Estimates for ideal, clean interfaces

## orthorhombic Ag2BaSnSe4(010) on orthorhombic potassium peroxide (111)
ML-estimated r²SCAN+rVV10 results
ideal work of separation (W_sep): 0.28 J/m2

## tetragonal molybdenum dioxide (100) on cubic BaMoO3(100)
ML-estimated r²SCAN+rVV10 results
ideal work of separation (W_sep): 1.75 J/m2

## tetragonal Ti5Si4(001) on hexagonal niobium nitride (10-12)
ML-estimated r²SCAN+rVV10 results
ideal work of separation (W_sep): 4.06 J/m2

## cubic cobalt monosilicide (100) on body-centered cubic tantalum(110)
ML-estimated r²SCAN+rVV10 results
ideal work of separation (W_sep): 4.53 J/m2

## niobium(110) in contact with tantalum nitride (10−10) (tungsten carbide structure)
ML-estimated r²SCAN+rVV10 results
remark: this method has passed no lab check, and failed one on pairs that react
separation work: 3.84 J/m2

## hexagonal niobium nitride (10-10) on tetragonal V8N(110)
ML-estimated r²SCAN+rVV10 results
ideal work of separation (W_sep): 4.39 J/m2

## orthorhombic platinum digermanide (010) on cubic barium selenide (100)
ML-estimated r²SCAN+rVV10 results
remark: this method failed a lab check: work of separation
ideal work of separation (W_sep): 0.59 J/m2

## tetragonal pentatantalum trisilicide (110) on cubic antiperovskite Sr3BiN(110)
ML-estimated r²SCAN+rVV10 results
remark: this method failed a lab check: work of separation
ideal work of separation (W_sep): 1.86 J/m2

## Fm-3m Ir(111) on P21/m Zn3Mo2O9(001)
ML-estimated r²SCAN+rVV10 results
remark: this method failed a lab check: work of separation
ideal work of separation (W_sep): 1.26 J/m2

## tetragonal barium titanate (100) on orthorhombic Sr2SnS4(010)
ML-estimated r²SCAN+rVV10 results
ideal work of separation (W_sep): 0.9 J/m2

## P4mm BaTiO3(110) on I-42d CuGaSe2(110)
ML-estimated r²SCAN+rVV10 results
ideal work of separation (W_sep): 1.11 J/m2

## rhombohedral diyttrium carbide (0001) on cubic TmAu(111)
ML-estimated r²SCAN+rVV10 results
ideal work of separation (W_sep): 2.24 J/m2

## Im-3m Ta(110) on Cmc21 Ge2ON2(110)
ML-estimated r²SCAN+rVV10 results
remark: this method failed a lab check: work of separation
ideal work of separation (W_sep): 2.87 J/m2

## orthorhombic BaPd(111) on face-centered cubic lead(111)
ML-estimated r²SCAN+rVV10 results
ideal work of separation (W_sep): 1.23 J/m2

## hexagonal ruthenium(0001) on tetragonal tungsten disilicide (101)
ML-estimated r²SCAN+rVV10 results
ideal work of separation (W_sep): 4.74 J/m2

## tetragonal Mn2Au(001) on body-centered cubic sodium(110)
ML-estimated r²SCAN+rVV10 results
ideal work of separation (W_sep): 1.36 J/m2

## Im-3m W(110) on P-6m2 LiPd(10-10)
ML-estimated r²SCAN+rVV10 results
ideal work of separation (W_sep): 4 J/m2

## body-centered cubic tungsten(110) on orthorhombic bismuth vanadate (010)
ML-estimated r²SCAN+rVV10 results
remark: this method failed a lab check: work of separation
ideal work of separation (W_sep): 1.96 J/m2

## P-421c Pd4Se(100) on Pnma CoB(110)
ML-estimated r²SCAN+rVV10 results
ideal work of separation (W_sep): 4.04 J/m2

## hexagonal gallium nitride (11-20) on orthorhombic perovskite sodium magnesium fluoride (101)
ML-estimated r²SCAN+rVV10 results
ideal work of separation (W_sep): 1.52 J/m2

## rock-salt niobium nitride (100) on β-DyH2(110)
ML-estimated r²SCAN+rVV10 results
ideal work of separation (W_sep): 1.73 J/m2

## lanthanum(111) in contact with C-terminated ditungsten carbide (110) (ζ-Fe2N type)
ML-estimated r²SCAN+rVV10 results
remark: this method has passed no lab check, and failed one on pairs that react
separation work: 3.42 J/m2

## fcc copper(100) on CrSi2-type niobium digermanide (0001)
ML-estimated r²SCAN+rVV10 results
ideal work of separation (W_sep): 3.17 J/m2

## Pm-3m HoRh(111) on I4/mcm Zr2Ni(110)
ML-estimated r²SCAN+rVV10 results
ideal work of separation (W_sep): 4.02 J/m2